Surrogate-model predictions for materials that may not exist (not simulated directly)

When non-crystalline Al0.63Si0.37O1.69 is calculated with ML-hybrid DFT (HSE06) (remark: a learned potential made the glass), the predicted band gap including tail states is 5.58 eV.
When amorphous Si62Ta33Sr5 oxynitride with 12% N is calculated with ML-hybrid DFT (HSE06) (remark: a learned potential made the glass), the predicted band gap including tail states is 4.00 eV.
We ran ML-hybrid DFT (HSE06) on amorphous As70Al30 oxide (remark: a learned potential made the glass) and found that its predicted band gap including tail states is 4.66 eV.
We ran ML-r2SCAN+D3 on non-crystalline Te0.41Sb0.39Si0.14S0.06 (remark: a learned potential made the glass) and found that its predicted band gap excluding tail states is 1.13 eV.
When amorphous As16Sb5Se79 is calculated with ML-r2SCAN+D3 (remark: a learned potential made the glass), the predicted band gap excluding tail states is 1.47 eV.
We ran ML-DFT (r2SCAN) on amorphous Sb59La41 oxide (remark: a learned potential made the glass) and found that its predicted band gap including tail states is 3.08 eV.
We ran ML-DFT (r2SCAN) on non-crystalline Sc0.6Si0.4O1.7 (remark: a learned potential made the glass) and found that its predicted band gap including tail states is 4.27 eV.
When non-crystalline Al0.68Y0.21Ta0.11O1.61 is calculated with ML-hybrid DFT (HSE06) (remark: a learned potential made the glass), the predicted band gap including tail states is 5.23 eV.
When non-crystalline Si0.57Y0.24Mg0.19O1.69 is calculated with ML-hybrid DFT (HSE06) (remark: a learned potential made the glass), the predicted band gap including tail states is 5.70 eV.
When non-crystalline S0.5As0.27Si0.23 is calculated with ML-hybrid DFT (HSE06) (remark: a learned potential made the glass), the predicted band gap excluding tail states is 2.87 eV.
We ran ML-hybrid DFT (HSE06) on non-crystalline Te0.58Ge0.17Ga0.16Se0.09 (remark: a learned potential made the glass) and found that its predicted band gap excluding tail states is 1.39 eV.
When amorphous Ti58Ga18La17Sr7 oxide is calculated with ML-DFT (r2SCAN) (remark: a learned potential made the glass), the predicted band gap including tail states is 3.23 eV.